Learned estimates of DFT results for real and hypothetical materials.

Task: estimate the ML-r2SCAN meta-GGA result for monoclinic ScZr6Rh2 (C2/m).
Answer: formation energy -0.38 eV/atom